{"formula": "tellurium aluminum tantalum oxide glass (Al/(Te+Al+Ta) = 0.18, Ta/(Te+Al+Ta) = 0.06)", "xc": "ML-HSE06", "remark": "a learned potential made the glass", "predicted Eg (with band tails) [eV]": 3.5}
{"formula": "amorphous Mg77La23 oxynitride with 18% N", "xc": "ML-r²SCAN", "remark": "a learned potential made the glass", "predicted Eg (with band tails) [eV]": 2.4}
{"formula": "TaSiYOx glass (Ta:Si:Y = 60:37:3)", "xc": "ML-r²SCAN", "remark": "a learned potential made the glass", "predicted Eg (with band tails) [eV]": 3.8}
{"formula": "scandium aluminum oxide glass (Al/(Sc+Al) = 0.42)", "xc": "ML-r²SCAN", "remark": "a learned potential made the glass", "predicted Eg (with band tails) [eV]": 4.1}
{"formula": "amorphous As18Si11Te58Se13", "xc": "ML-r2SCAN+D3", "remark": "a learned potential made the glass", "predicted Eg excluding tail states [eV]": 1.2}
{"formula": "SiScLaOx glass (Si:Sc:La = 73:18:9)", "xc": "ML-r²SCAN", "remark": "a learned potential made the glass", "predicted Eg (with band tails) [eV]": 4.4}
{"formula": "Ge–Te–Se glass (41 at.% Ge, 27 at.% Te and 32 at.% Se)", "xc": "ML-HSE06", "remark": "a learned potential made the glass", "predicted Eg excluding tail states [eV]": 1.5}
{"formula": "Ge–As glass (43 at.% Ge and 57 at.% As)", "xc": "ML-r2SCAN+D3", "remark": "a learned potential made the glass", "predicted Eg excluding tail states [eV]": 1.3}
{"formula": "amorphous Si61Y29Sc10 oxide", "xc": "ML-HSE06", "remark": "a learned potential made the glass", "predicted Eg (with band tails) [eV]": 5.8}
{"formula": "amorphous As64Sb7Te29", "xc": "ML-r2SCAN+D3", "remark": "a learned potential made the glass", "predicted Eg excluding tail states [eV]": 1.1}
{"formula": "amorphous S91Ti9 oxide", "xc": "ML-HSE06", "remark": "a learned potential made the glass", "predicted Eg (with band tails) [eV]": 4.3}
{"formula": "Ga–Si–Se glass (3 at.% Ga, 11 at.% Si and 86 at.% Se)", "xc": "ML-r2SCAN+D3", "remark": "a learned potential made the glass", "predicted Eg excluding tail states [eV]": 1.7}
{"formula": "amorphous Ti50Ga44Y6 oxynitride with 24% N", "xc": "ML-r²SCAN", "remark": "a learned potential made the glass", "predicted Eg (with band tails) [eV]": 2.4}
{"formula": "Ta-Si-O-N glass (cation ratio Ta:Si = 55:45, N/(N+O) = 0.18)", "xc": "ML-HSE06", "remark": "a learned potential made the glass", "predicted Eg (with band tails) [eV]": 3.6}
{"formula": "amorphous Ge39As17S44", "xc": "ML-HSE06", "remark": "a learned potential made the glass", "predicted Eg excluding tail states [eV]": 2.0}
{"formula": "Ge–As–Te glass (9 at.% Ge, 17 at.% As and 74 at.% Te)", "xc": "ML-r2SCAN+D3", "remark": "a learned potential made the glass", "predicted Eg excluding tail states [eV]": 0.9}
{"formula": "Si–Sb–Te–S glass (11 at.% Si, 19 at.% Sb, 23 at.% Te and 47 at.% S)", "xc": "ML-HSE06", "remark": "a learned potential made the glass", "predicted Eg excluding tail states [eV]": 2.0}
{"formula": "amorphous Al46Si43Y11 oxynitride with 18% N", "xc": "ML-r²SCAN", "remark": "a learned potential made the glass", "predicted Eg (with band tails) [eV]": 3.7}
{"formula": "amorphous S64La31Tb5 oxynitride with 34% N", "xc": "ML-r²SCAN", "remark": "a learned potential made the glass", "predicted Eg (with band tails) [eV]": 3.0}
{"formula": "silicon tantalum oxide glass (Ta/(Si+Ta) = 0.15)", "xc": "ML-r²SCAN", "remark": "a learned potential made the glass", "predicted Eg (with band tails) [eV]": 4.5}
{"formula": "Si–Sb–Te–S glass (16 at.% Si, 13 at.% Sb, 7 at.% Te and 64 at.% S)", "xc": "ML-r2SCAN+D3", "remark": "a learned potential made the glass", "predicted Eg excluding tail states [eV]": 1.9}
{"formula": "amorphous Si79Y21 oxide", "xc": "ML-HSE06", "remark": "a learned potential made the glass", "predicted Eg (with band tails) [eV]": 5.9}
{"formula": "Si-La-Mg-O-N glass (cation ratio Si:La:Mg = 58:35:7, N/(N+O) = 0.21)", "xc": "ML-HSE06", "remark": "a learned potential made the glass", "predicted Eg (with band tails) [eV]": 4.5}
{"formula": "Ga–Te–Se glass (14 at.% Ga, 27 at.% Te and 59 at.% Se)", "xc": "ML-HSE06", "remark": "a learned potential made the glass", "predicted Eg excluding tail states [eV]": 1.5}